Surrogate-model predictions for materials that may not exist.

ML-r2SCAN meta-GGA run on monoclinic As₂SiSn in Pm, monoclinic finished: static relative permittivity = 10
ML-r2SCAN meta-GGA run on orthorhombic Al₄HfSc₃ in Pmma, orthorhombic, V_Hf⁰, Hf-rich finished: defect formation energy = 1.7 eV
ML-r2SCAN meta-GGA run on Mg2BiScO6 in C2/m (remark: without LO-TO splitting) finished: maximum zone-center phonon frequency (no LO-TO splitting) = 665 cm-1
ML-HSE06 hybrid DFT run on triclinic C₂₈H₄₀NiO₂P₂ in P-1, triclinic finished: estimated band gap = 3.6 eV
ML-r2SCAN meta-GGA run on orthorhombic NbTa₆W in Cmmm, orthorhombic finished: shear modulus G = 63 GPa
ML-r2SCAN meta-GGA run on tetragonal Ge₄InIr₃Y₂ in P-4m2, tetragonal finished: estimated band gap = 0.0 eV
ML-r2SCAN with hybrid band edges run on a-HfS₁.₇₁N₀.₁₉/GaN gate stack (remark: a learned potential made the glass; this method failed a lab check) finished: conduction band offset of Hf₁S₁.₇₁N₀.₁₉ with respect to GaN = 0.9 eV
ML-r2SCAN meta-GGA run on Co-B-La-Sc metallic glass (24 at.% B, 17 at.% La and 7 at.% Sc, balance Co) (remark: a learned potential made the glass) finished: ΔE_f = -0.1 eV atom⁻¹
ML-r2SCAN+rVV10 with HSE06 band edges run on Fdd2 Sr₃As₄(010)/P6₃/mmc K₃P(10-10) stack finished: valence band offset of Sr₃As₄ with respect to K₃P = -0.2 eV
ML-r2SCAN+rVV10 run on monoclinic GaSSe in P2₁/c, monoclinic finished: valence-band hole effective mass = 1.3 mₑ
ML-r2SCAN meta-GGA run on Ga₃Ta gate on a-Al₂O₃ (remark: a learned potential made the glass; this method failed a lab check) finished: effective workfunction Φ_eff = 4.1 eV
ML-r2SCAN+rVV10 run on monoclinic CaLaS₄Y₂ in P2/m, monoclinic finished: plasma frequency ω_p = 4.7 eV
ML-r2SCAN+rVV10 run on monolayer BiOBr on Ni(111) finished: ideal work of separation (unrelaxed) = 0.5 J m-2
ML-r2SCAN meta-GGA run on rhombohedral LaLiTe₂ in R-3m, rhombohedral, (0001) face finished: IP = 4.8 eV
ML-r2SCAN meta-GGA run on LiAlMo2O8 in P-1 finished: ε_inf = 3.4
ML-HSE06 hybrid DFT run on monoclinic Co₂Se₅Y₂ in C2/c, monoclinic finished: estimated band gap = 1.8 eV
ML-r2SCAN meta-GGA run on face-centered cubic gold, dilute limit of Pt doping finished: heat of solution ΔH_sol from the pure element = 0.0 eV
ML-r2SCAN meta-GGA run on Cs12Cd11CuSb12Se36 in Cm, (001) surface finished: surface energy γ = 0.2 J m-2
ML-r2SCAN meta-GGA run on tetragonal Ba₂MgO₁₂PdSr₈ in I-4m2, tetragonal finished: bulk modulus K = 91 GPa
ML-r2SCAN+rVV10 with HSE06 band edges run on Fm-3m ZrO2(111) on P4/nmm SrHCl(001) finished: valence band offset of ZrO₂ with respect to SrHCl = -1.0 eV
ML-r2SCAN meta-GGA run on Ir4Zn5 in I4/mmm finished: plasma frequency ω_p = 4.0 eV
ML-r2SCAN meta-GGA run on tetragonal AgAl₄S₈Y in P-42m, tetragonal finished: ε_inf = 4.9
ML-r2SCAN+rVV10 run on monoclinic CeI₆Sb in C2, monoclinic finished: bulk modulus K = 11 GPa
ML-r2SCAN+rVV10 run on Zn(0001)/Al₂O₃(01−12) (corundum structure) interface (remark: this method failed a lab check) finished: ideal work of separation (W_sep) = 0.7 J m-2